Approximate values from a learned model for materials that may not exist (not calculations):

formula & space group & system & method & remark & result \\
\hline
Nb4Sr5O15 & P-3m1 & - & ML-DFT (r2SCAN) & - & r2SCAN-calculated ε_inf 4.55 \\
Nb3In2Ti4 & Immm & - & ML-DFT (r2SCAN) & - & predicted band-gap energy 0.00 eV \\
Ni2AlGe & R-3m & - & ML-DFT (PBEsol) & - & electron-phonon resistivity at 300 K 8.3 micro-ohm cm \\
Ga (010) deposited on AlF3 (01−12) & - & - & ML-r2SCAN+rVV10 with HSE06 band edges & - & Schottky barrier Φ_n 2.35 eV \\
a-P0.95W0.05O2.52 & - & - & ML-DFT (r2SCAN) & a learned potential made the glass & static dielectric constant ε_0 5.78 \\
Ag(NH3)I & Pm & - & ML-DFT (r2SCAN) & without LO-TO splitting & highest-frequency Γ mode without LO–TO splitting 3444 cm⁻¹ \\
Fe3SPd(111) & P213 & - & ML-RPBE & - & ΔE_O (RPBE) -0.32 eV \\
Ag3Ba & R-3m & - & ML-DFT (r2SCAN) & - & predicted band-gap energy 0.00 eV \\
AgRh3Ge2 & P-4m2 & - & ML-DFT (r2SCAN) & - & elastic shear modulus 51 GPa \\
Hg2In4Mg5Se13 & I-4 & - & ML-HSE06+D3 & - & formation energy -0.90 eV atom⁻¹ \\
ML h-BN supported on Co (10-10) & - & - & ML-r2SCAN+rVV10 with HSE06 band edges & this method failed a lab check & Schottky barrier Φ_n 2.43 eV \\
Hg2Cd2Th2Te7O3 & P1 & - & ML-r2SCAN+rVV10 & - & directionally averaged lattice thermal conductivity κ_l at 300 K for a monoisotopic composition (Peierls–Boltzmann equation, r2SCAN) 0.84 W/(m K) \\
SrTa2O3(VO4)2 & R-3c & - & ML-DFT (r2SCAN) & - & directionally averaged lattice thermal conductivity κ_l at 300 K for a monoisotopic composition (Peierls–Boltzmann equation, r2SCAN) 1.60 W/(m K) \\
a-Si0.84B0.11Li0.05O1.87 & - & - & ML-r2SCAN+rVV10 & a learned potential made the glass & energy of formation ΔE_f -2.92 eV atom⁻¹ \\
β-Al1.25Ga0.75O3/β-Al0.5In0.25Ga1.25O3 on β-Al1.25In0.5Ga0.25O3(001) & - & - & an ML model of a dielectric-dependent hybrid + SOC & this method failed a lab check & valence band offset ΔE_v (positive if lower in β-Al0.5In0.25Ga1.25O3) -0.24 eV \\
Ir2ScBa2Si3 & Cmcm & - & ML-DFT (r2SCAN) & - & elastic shear modulus 32.6 GPa \\
face-centered cubic Rh & - & isolated Sn impurity & ML-DFT (r2SCAN) & - & solution energy referenced to the solute's elemental chemical potential -0.70 eV \\
Ga2InAs3 & Cc & As_Ga center & ML-r2SCAN+rVV10 with HSE06 band edges & further charges may be stable & (+/0) charge transition level above the VBM 0.75 eV \\
VGe2(021) & Cmcm & - & ML-DFT-LDA & - & work function φ 4.71 eV \\
Li2C2 & Immm & - & ML-r2SCAN+rVV10 & - & CBM effective mass 0.62 m₀ \\
AlSb0.6875As0.3125/Al0.25In0.75P on a (001) AlAs0.125Sb0.875 substrate & - & - & ML-HSE06 + SOC & this method failed a lab check & conduction band offset ΔE_c (positive if lower in AlAs0.3125Sb0.6875) -0.47 eV \\
Pm-3m RuAl(100) on P-3m1 SnSe2(0001), fit 2 & - & - & ML-r2SCAN+rVV10 & this method failed a lab check & work of interfacial separation 3.34 J/m² \\
Ca2LaSbO6 & C2/m & - & ML-DFT (r2SCAN) & - & hole mass 2.49 m₀ \\
Ti15AsO24(111) & Pbam & - & ML-DFT (r2SCAN) & - & surface energy per unit area 1.06 J/m² \\
Al4Sc7HfGe8(101) & P4/mmm & - & ML-DFT (r2SCAN) & - & surface energy per unit area 1.16 J/m² \\
Zr4CN3 & Im-3 & - & ML-DFT (PBEsol) & - & electron-phonon resistivity at 300 K 13.4 micro-ohm cm \\
ML WSi2N4 supported on Sb (0001) & - & - & ML-r2SCAN+rVV10 with HSE06 band edges & this method failed a lab check & Schottky barrier Φ_n 1.22 eV \\
TaC (100) [Fm-3m]/GeTe (110) [Fm-3m] junction & - & - & ML-r2SCAN+rVV10 & this method failed a lab check & work of interfacial separation 0.91 J/m² \\
Fe2In3GeSb7 & P21/c & - & ML-r2SCAN+rVV10 & - & elastic shear modulus 30.1 GPa \\
scheelite-type W2GdNaO8 & I-4 & - & ML-r2SCAN+rVV10 & - & predicted band-gap energy 4.30 eV \\
Au11Pd2Ag6La8 & Fm-3m & - & ML-DFT (r2SCAN) & - & formation energy -0.68 eV atom⁻¹ \\
In0.6875Ga0.3125As0.8125P0.1875/Ga0.25Al0.75As on a (001) GaAs substrate & - & - & ML-HSE06 + SOC & this method failed a lab check & valence band offset ΔE_v (positive if lower in Al0.75Ga0.25As) 0.56 eV \\